ML-r2SCAN meta-GGA predicts that (Ac,Ti)O_x-inserted amorphous SiO2/HfO2 (inserted cations: 50% Ac, 50% Ti) (remark: a learned potential made the glass; this method failed a lab check; the HfO2 is largely crystalline) has a threshold shift of -0.376 V. ML-r2SCAN meta-GGA gives Hf2Ga2Al (110) in Fdd2 a surface energy of 1.88 J/m². ML-r²SCAN+rVV10 gives CsSr2I5 in C2/m an energy of formation of -1.92 eV per atom. ML-r²SCAN+rVV10 gives Si7H15NaO7Te in P21/c a predicted band gap of 3.96 eV. ML-r²SCAN with HSE06's shift predicts that Y0.64Al0.36O1.5 glass (remark: a learned potential made the glass; this method failed a lab check) has a predicted Tauc gap of 5.51 eV. ML-r²SCAN+rVV10 with HSE06 band edges predicts that P4mm BaTiO3(110) on Cmcm Al2TiO5(010) has a valence offset (film less substrate) of 0.43 eV. ML-r2SCAN meta-GGA gives Y20MgCuO32 in R3m a mean lattice thermal conductivity with one isotope of each element at 300 K by the Boltzmann equation in r2SCAN of 4.4 W/(m K). ML-HSE06 on a learned potential's paths predicts that migration of the La vacancy in La2Mo3O12 in C2/c (ion charge: 3, path: the easiest) has a migration barrier of 1.88 eV. ML-r2SCAN meta-GGA gives LaZnAsO in P4/nmm an electronic permittivity by r2SCAN of 9.0. ML-r²SCAN with HSE06 band edges predicts that a Mg-site vacancy (VMg) in MgNi7S16 in R-3 (in the growth limit that most favours this defect) (remark: further charges may be stable) has a formation energy with Fermi level in mid gap of 0.30 eV. ML-r²SCAN+U predicts that ZnCrO(AsO4) in Pnma has a bulk modulus of 134 GPa. ML-r²SCAN with hybrid band edges predicts that the Si0.9Lu0.1O1.95/1L-MoS2 interface (remark: a learned potential made the glass; this method failed a lab check) has an electron barrier of 2.95 eV. ML-r2SCAN meta-GGA gives Ti6TaZn5 in Immm a resistivity at 300 K of 92 μΩ cm. ML-r²SCAN+rVV10 predicts that a neutral S-site vacancy (VS) in Y4SSe3 in P63/mmc (sulfur chemical potential at its upper limit) has a defect formation energy of 4.68 eV. ML-r2SCAN meta-GGA gives W and Eu on each other's sites in CsEuW2O8 in C2/c (charge: 0) an energy to exchange two nearby atoms of 3.86 eV. ML-r²SCAN with HSE06 band edges gives CoPt/4H-SiC (0001) (remark: this method failed a lab check) an electron barrier of 1.90 eV. ML-r²SCAN+rVV10 gives Cs2Pb2Se3 (111) in I213 an ionization potential of 3.68 eV. ML-r²SCAN+rVV10 predicts that double-layer Pd2PTe2 (remark: this method failed a lab check) has a work of separation of 0.434 J/m². ML-r²SCAN+rVV10 predicts that the orthorhombic NiGe (101)/monoclinic Lu2SiO5 (10-1) interface (remark: this method failed a lab check) has a work of separation of 0.98 J/m². ML-DFT (PBEsol) gives Tc9Ni3GePd3 in Pnma a resistivity at 300 K of 76 μΩ cm. ML-r2SCAN meta-GGA gives amorphous As46Al40Sr14 oxynitride with 18% N (remark: a learned potential made the glass) a formation energy of -2.32 eV/atom. ML-r²SCAN+rVV10 predicts that ErH2(BH4) in Pban has a shear modulus of 38.7 GPa. ML-r²SCANh gives ZnBe3Te4 in P-4m2 a static permittivity of 8.4. ML-r²SCAN+U predicts that the (110) surface of MnSiMoO6 in P42nm (from the bulk band edges) has an ionization potential of 6.71 eV.